# Properties predicted by machine learning for known or invented materials

Calculations on B3H6IN3S2 (space group P-6m2, no. 187) with ML-r²SCAN+rVV10 yield a predicted lowest direct bandgap including spin-orbit interaction of 2.6 eV.
With ML-r2SCAN meta-GGA, we obtain for Ba2TaOSe3 (space group Amm2) a ρ × λ (worst axis) of 377 ×10⁻¹⁶ Ω m².
Calculations on Rh8Si2Te (space group P-3m1, no. 164) with ML-r2SCAN meta-GGA yield an interband contribution to ε_2 at 5 eV of 7.1.
Calculations on the cerium tungsten oxide Ce3WO6 (space group P-1, no. 2) with ML-r²SCAN and HSE06 yield a total infrared absorption intensity of 10320 km/mol.
With ML-r²SCAN+rVV10, we obtain for the rubidium potassium indium chloride Rb2KInCl6 (space group Fm-3m, no. 225) a cohesive energy with SOC of 3.3 eV per atom.
With ML-r2SCAN meta-GGA, we obtain for the aluminum nickel yttrium sulfide Al3NiYS7 (space group P63, no. 173) a vib. free energy (1000 K) of -298 meV per atom.
Calculations on H16Li4N12Si3Sn (space group P-3, no. 147) with ML-r²SCAN+rVV10 yield a longitudinal acoustic velocity of 5.7 km s⁻¹.
With ML-r2SCAN meta-GGA, we obtain for the Mn-Pd-Sn compound MnPd5Sn (space group P4/mmm, no. 123) an elastic stiffness C13 of 127 GPa.